At the ML-r²SCAN+rVV10 level, the (11-20) surface of Sr2AuP (space group R3m) shows an ionization potential of 3.21 eV.

At the ML-DFT-r2SCAN level, a Tl$_{2}$ThTe$_{3}$(010) slab (space group C2/m) shows an ionization potential of 4.92 eV.

According to ML-r²SCAN+rVV10, the (110) surface of Tl2CdGeTe4 (space group I-42m) has an ionization potential of 4.49 eV.

At the ML-r²SCAN+rVV10 level, a ZnNi$_{3}$O$_{8}$(100) slab (space group Pa$\bar{3}$) shows an ionization potential of 6.05 eV.